Values estimated by a neural network for materials that may not exist:

Compound, Symmetry, Theory, Estimated band gap [eV]
Cs2Ge2Se5, Pna21, ML-DD-RSH-CAM with spin-orbit coupling, 3.45
CrVMn4K6Se12, C222, ML-HSE06, 0.86
Ti2O5, P21, ML-G0W0 with spin-orbit coupling, 3.32
Ga2ReS4, P-1, ML-HSE06, 1.81